CsHMnO₃ in Cmcm, no. 63 by ML-r2SCAN+U => formation energy -1.72 eV/atom
potassium in platinum at 650 K by ML-r2SCAN => free energy of segregation to grain boundaries -1.29 eV
V₃S(110) on top of HgCdTe₂(001) [zincblende (100)] by ML-r2SCAN+rVV10 (remark: this method failed a lab check) => work of separation 1.36 J/m²
LiNb2O4(AsO4) in R3m by ML-r2SCAN => formation energy -2.36 eV/atom
Li₆CuGa₂ in R3̄m, no. 166 by ML-r2SCAN => formation energy -0.19 eV/atom
HfGe2 on GaN(10-10) by ML-r2SCAN with HSE06 band edges (remark: this method failed a lab check) => electron barrier 0.59 eV
ZrSi(001) on ferroelectric orthorhombic HfO₂(100) by ML-r2SCAN+rVV10 with HSE06 band edges (remark: this method failed a lab check) => electron barrier 1.59 eV
AcBi2TaO7 in Imma by ML-r2SCAN => electron effective mass 0.65 m_e
SrRuO₃(010) on top of SiC(110) (F4̄3m), fit 4 by ML-r2SCAN+rVV10 (remark: this method failed a lab check) => work of separation 3.75 J/m²
Y₃InK₂ in Immm, no. 71 by ML-r2SCAN+rVV10 => bulk modulus 20.3 GPa
Al0.875Ga0.125As/In0.75Al0.25P on GaAs(001) by ML-HSE06 + SOC (remark: this method failed a lab check) => electron barrier from the first layer into the second 0.00 eV
junction between In₀.₆₂₅Al₀.₁₈₇₅Ga₀.₁₈₇₅As and Zn₀.₉₃₇₅Hg₀.₀₆₂₅Te grown on In₀.₉₃₇₅Ga₀.₀₆₂₅P(001) by ML-HSE06 + SOC (remark: this method failed a lab check) => electron barrier from the first layer into the second 1.15 eV
Er2O2Se in I4/mmm by ML-r2SCAN+rVV10 (remark: 4f levels left out) => estimated band gap 2.48 eV
Sc4Pd2Ta5 in P3 by ML-r2SCAN => plasma frequency 2.24 eV
ML SnS/Ta(110) by ML-r2SCAN+rVV10 => unrelaxed work of separation 4.64 J/m²
Ta₆W₅Pu in Immm, no. 71 by ML-r2SCAN => estimated band gap 0.00 eV
melt-quenched amorphous (Al₂O₃)₀.₅₆₉(La₂O₃)₀.₁₅₅(SiO₂)₀.₂₇₆ by ML-r2SCAN+rVV10 (remark: a learned potential made the glass) => formation energy -3.30 eV/atom
a-SiO₂/a-HfO₂ heterostructure with a ternary oxide interlayer of 75 cation% Ag and 25 cation% Mo by ML-r2SCAN (remark: a learned potential made the glass; this method failed a lab check; the HfO2 is largely crystalline) => threshold shift -0.859 V
melt-quenched amorphous (SiO₂)₀.₈₈₉(P₂O₅)₀.₀₆₇(Al₂O₃)₀.₀₄₄ by ML-r2SCAN+rVV10 (remark: a learned potential made the glass) => density 2.26 g/cm³
H₈P₇ in C2/m, no. 12, neutral phosphorus monovacancy, in the phosphorus-rich limit by ML-r2SCAN => formation energy 0.89 eV
C₉H₁₀Hf₃O₉Sm in P1̄, no. 2 by ML-r2SCAN+rVV10 => electron effective mass 7.3 m_e
melt-quenched amorphous Ge₁₆Si₂₀Sb₂₁Te₃₃Se₁₀ by ML-r2SCAN+D3 (remark: a learned potential made the glass) => formation energy 0.03 eV/atom
MgCd3S4 in P-43m by an ML model of an optimally tuned hybrid with spin-orbit coupling => estimated band gap 3.26 eV
CsTlHfF₆ in P312, no. 149, fluorine monovacancy, in the growth environment that most promotes this defect by ML-r2SCAN with HSE06 band edges (remark: further charges may be stable) => formation energy with Fermi level in mid gap 1.04 eV
AgCr₂NbO₈ in I4̄m2, no. 119 by ML-r2SCAN => formation energy -1.92 eV/atom
Pd₃In(310) slab in Pm3̄m, no. 221 by ML-r2SCAN => work function 4.58 eV
TaGe2 in I4/mmm, (001) surface by ML-RPBE => adsorption energy of H by RPBE -0.08 eV
I4/mmm Bi2O2Te(103) on R-3m BaTiF6(11-20) by ML-r2SCAN+rVV10 with HSE06 band edges => valence offset (film less substrate) 5.78 eV
amorphous Zn0.8Be0.2O1 on 4H-SiC by ML-r2SCAN with hybrid band edges (remark: a learned potential made the glass; this method failed a lab check) => electron barrier -1.41 eV
Rb₃SmF₆ in P2₁/c, no. 14 by ML-r2SCAN+rVV10 => formation energy -3.56 eV/atom
HfGeSe₄ in Cmc2₁, no. 36 by ML-r2SCAN and r2SCAN+rVV10 => electronic permittivity 9.3
Mg₃Be₄Te₇ in P3m1, no. 156, temperature: 300 K by ML-r2SCAN => isotopically pure lattice thermal conductivity 13.0 W/(m K)